Estimated by a model fitted to DFT

bixbyite In2O3 (Ia-3), K on In's site next to interstitial Mn by ML-predicted hybrid DFT (HSE06) (remark: shallow levels aren't counted) → transition level above valence band (+3/+2) 0.21 eV